Estimates for ideal, clean interfaces

[ML-r2SCAN+rVV10] cubic LaMg(100)/cubic ZnGa2O4(100) interface (remark: this method failed a lab check: work of separation): ideal work of separation = 4.09 J m-2
[ML-r2SCAN+rVV10] hexagonal Ti(0001)/rhombohedral GeTe(11-20) interface (remark: this method failed a lab check: work of separation): ideal work of separation = 2.75 J m-2
[ML-r2SCAN+rVV10] cubic Cu(110)/tetragonal PtS(100) interface (remark: this method failed a lab check: work of separation): ideal work of separation = 2.58 J m-2
[ML-r2SCAN+rVV10] Pnma ZrPtGe(001) on Pmn21 AgCd2GaS4(010) (remark: this method failed a lab check: work of separation): ideal work of separation = 1.63 J m-2
[ML-r2SCAN+rVV10] Imm2 Cu2SnTe3(121) on I4/mcm Ta5Si3(101): ideal work of separation = 2.84 J m-2
[ML-r2SCAN+rVV10] Pnnm CaBr2(110) on P63/mmc MoTe2(0001): ideal work of separation = 0.21 J m-2
[ML-r2SCAN+rVV10] NiAl(110) on NbO(110) (niobium monoxide structure) (remark: this method has passed no lab check, and failed one on pairs that react): ideal work of separation = 2.75 J m-2
[ML-r2SCAN+rVV10] orthorhombic CsCuO(110)/tetragonal HgCdTe2(100) [zincblende (110)] interface: ideal work of separation = 0.26 J m-2
[ML-r2SCAN+rVV10] Fm-3m Ni(110) on I4/m Ga2Te5(100) (remark: this method failed a lab check: work of separation): ideal work of separation = 2.22 J m-2
[ML-r2SCAN+rVV10] cubic Na(110)/orthorhombic SrSn(001) interface: ideal work of separation = 0.72 J m-2
[ML-r2SCAN+rVV10] orthorhombic Cu2SnTe3(121)/tetragonal Hf5Te4(100) interface: ideal work of separation = 1.07 J m-2
[ML-r2SCAN+rVV10] Be(0001) on Ta2Si(112) (CuAl2 structure) (remark: this method has passed no lab check, and failed one on pairs that react): ideal work of separation = 3.35 J m-2
[ML-r2SCAN+rVV10] tetragonal MgF2(100)/cubic Mg2Si(110) interface: ideal work of separation = 1.14 J m-2
[ML-r2SCAN+rVV10] hexagonal Sm(0001)/cubic SrPd2(111) interface: ideal work of separation = 2.05 J m-2
[ML-r2SCAN+rVV10] hexagonal MoP(0001)/tetragonal CuAu(110) interface: ideal work of separation = 3.76 J m-2
[ML-r2SCAN+rVV10] tetragonal Nb5Te4(100)/cubic Cu2O(110) interface (remark: this method failed a lab check: work of separation): ideal work of separation = 0.78 J m-2
[ML-r2SCAN+rVV10] cubic HoTe(100)/rhombohedral CuAlO2(01-12) interface (remark: this method failed a lab check: work of separation): ideal work of separation = 0.96 J m-2
[ML-r2SCAN+rVV10] Pt3Sn(111) in contact with Nb2C(01−11) (remark: this method has passed no lab check, and failed one on pairs that react): ideal work of separation = 3.46 J m-2
[ML-r2SCAN+rVV10] orthorhombic Ru2Si(001)/orthorhombic YSi(010) interface: ideal work of separation = 3.54 J m-2
[ML-r2SCAN+rVV10] Ni(001) on TiB(101) (FeB structure) (remark: this method has passed no lab check, and failed one on pairs that react): ideal work of separation = 4.46 J m-2
[ML-r2SCAN+rVV10] P6/mmm NbAu2(10-10) on Pm-3m NdCd(100): ideal work of separation = 3.58 J m-2
[ML-r2SCAN+rVV10] orthorhombic TaB(001)/cubic ScSb(100) interface: ideal work of separation = 2.51 J m-2
[ML-r2SCAN+rVV10] cubic Ir3Ge7(110)/rhombohedral KYS2(10-14) interface (remark: this method failed a lab check: work of separation): ideal work of separation = 0.84 J m-2
[ML-r2SCAN+rVV10] hexagonal CdS(10-10)/orthorhombic Sr2PdO3(001) interface: ideal work of separation = 0.73 J m-2
[ML-r2SCAN+rVV10] P-31m Ta2N(11-2-1) on Fm-3m Pb(100): ideal work of separation = 1.91 J m-2
[ML-r2SCAN+rVV10] Pb(001) in contact with layered boron nitride-structured BN(0001) (remark: this method failed its lab check): ideal work of separation = 0.3 J m-2
[ML-r2SCAN+rVV10] Fm-3m Rh2P(111) on I-42d ZnCN2(110) (remark: this method failed a lab check: work of separation): ideal work of separation = 0.88 J m-2
[ML-r2SCAN+rVV10] tetragonal TiAl(101)/orthorhombic CuTe(001) interface: ideal work of separation = 1.34 J m-2
[ML-r2SCAN+rVV10] orthorhombic Pb2OClF(001)/tetragonal ZnGeAs2(101) interface: ideal work of separation = 0.54 J m-2
[ML-r2SCAN+rVV10] cubic HfRu(110)/tetragonal HgCdTe2(100) [zincblende (110)] interface (remark: this method failed a lab check: work of separation): ideal work of separation = 2.05 J m-2
[ML-r2SCAN+rVV10] cubic BeS(111)B/trigonal CaZn2As2(0001) interface: ideal work of separation = 1.04 J m-2
[ML-r2SCAN+rVV10] I41/amd ZrSiO4(100) on Fm-3m KBr(110): ideal work of separation = 0.41 J m-2